Neural-network predictions for real and hypothetical materials (not calculations):

We ran ML-r2SCAN meta-GGA on amorphous Si65Mg28Ti7 oxide (remark: a learned potential made the glass) and found that its formation energy is -2.93 eV per atom. When the Ti–Mn exchange defect in Ti2MnIn [Fm-3m, #225] (charge: 0) is calculated with ML-r2SCAN meta-GGA, the site-exchange energy for two neighboring atoms is 0.13 eV. When Co2Pd8Pt [C2/m, #12] is calculated with ML-r2SCAN meta-GGA, the estimated electronic band gap is 0.00 eV. We ran ML-r²SCAN with HSE06 band edges on Ca substituting for Y in Y2Si2O7 [P21/m, #11] (in the growth environment that most promotes this defect) (remark: further charges may be stable) and found that its formation energy (EF = Eg/2) is -0.22 eV. When Li2S5O16 [C2/c, #15] (at a temperature of 300 K) is calculated with ML-r2SCAN meta-GGA, the lattice thermal conductivity without isotope scattering is 0.93 W/mK. When a CdF2(110) (Fm-3m)/LiRhO2(0001) (R-3m) junction is calculated with ML-r²SCAN+rVV10 (remark: this method failed a lab check), the work of interfacial separation is 1.35 J m-2. We ran ML-r2SCAN meta-GGA on a (010)-oriented surface of Mg16Sn8Ge8P31N [Cc, #9] (from the bulk band edges) and found that its VBM depth below vacuum is 5.42 eV. We ran ML-r²SCAN+rVV10 with HSE06 band edges on Au(100) (Fm-3m)/LaAlO3(01-12) (R-3c) (remark: this method failed a lab check) and found that its ΦBn is 3.09 eV. We ran ML-HSE06 hybrid DFT on a-Ga21.1Sc13.4La6.1O56.4N3 (remark: a learned potential made the glass) and found that its estimated bandgap with tail states is 4.31 eV. When Ti2Pd5Pt [Pbam, #55] is calculated with ML-r2SCAN meta-GGA, the plasma energy ħω_p is 2.23 eV. When SrCaBi2O8 [C2/m, #12] is calculated with ML-HSE06 hybrid DFT, the estimated electronic band gap is 2.20 eV. When SiBPN4 [R3, #146] is calculated with ML-HSE06 hybrid DFT, the high-frequency dielectric constant is 3.65. When LiHf2InGa4N8 [P-4, #81] is calculated with ML-HSE06 hybrid DFT, the estimated electronic band gap is 3.14 eV. We ran ML-r2SCAN meta-GGA on a (013)-oriented surface of PuRhAl [Amm2, #38] and found that its surface energy σ is 1.42 J m-2. When amorphous germanium-selenium-sulfur (32 at.% Ge, 63 at.% Se and 5 at.% S) is calculated with an ML model of a learned potential, the ρ is 3.85 g/cm3. We ran ML-r²SCAN with HSE06 band edges on Mg substituting for Zn in SrZnPF [P4/nmm, #129] (in the growth environment that most promotes this defect) (remark: further charges may be stable) and found that its formation energy (EF = Eg/2) is 0.12 eV. We ran ML-r2SCAN meta-GGA on Ho2Tm2Si5Ni2P5 [P1, #1] and found that its plasma energy ħω_p is 2.95 eV. When Mn2ScO4 [Pnma] is calculated with ML-r²SCAN+U, the hole effective mass is 3.24 m_0. We ran ML-r²SCAN+rVV10 on a (10-10)-oriented surface of Rb6PbSe4 [P63mc, #186] and found that its surface energy σ is 0.28 J m-2. When the MgPSe3(0001) (R-3)/ZnSe(110) (F-43m) interface is calculated with ML-r²SCAN+rVV10 with HSE06 band edges, the valence-band offset (film minus the substrate) is -0.55 eV. We ran ML-r²SCAN+rVV10 on C13H19ClO4 [R-3m, #166] and found that its compression modulus is 11.9 GPa. When a-Sn23.3P5In2.7Y2.3O66.7 is calculated with ML-r²SCAN+rVV10 (remark: a learned potential made the glass), the Young's modulus is 108 GPa. We ran ML-r²SCAN+rVV10 with HSE06 band edges on CoSn2(101) (I4/mcm)/BaSnO3(110) (Pm-3m) (remark: this method failed a lab check) and found that its ΦBn is -0.38 eV. When Ba3Zn6In2Si7O26 [Cmcm, #63] is calculated with ML-r2SCAN meta-GGA, the compression modulus is 110 GPa.